Machine-learning estimates, not calculations

- quartz (SiO2) [P3221], Cu_i-K_i complex: ML-predicted HSE06 binding energy (positive if they attract) (Cu_i(+1) + K_i(+1) → Cu_i–K_i(+2)) -0.91 eV
- 4H-SiC, O on Si's site next to S on C's site: ML-predicted HSE06 binding energy (positive if they attract) (O_Si(0) + S_C(+1) → O_Si–S_C(+1)) 2.88 eV
- wurtzite AlN, substitutional C on the N sublattice paired with La replacing an Al atom: estimated HSE06 binding energy (positive if they attract) (C_N(0) + La_Al(0) → C_N–La_Al(0)) 0.79 eV
- HfZrO4 [Pc], yttrium at a hafnium site beside a phosphorus atom occupying a zirconium site, an ordered alloy: ML-predicted HSE06 binding energy for P_Zr(+1) + Y_Hf(0) → P_Zr–Y_Hf(+1) 0.65 eV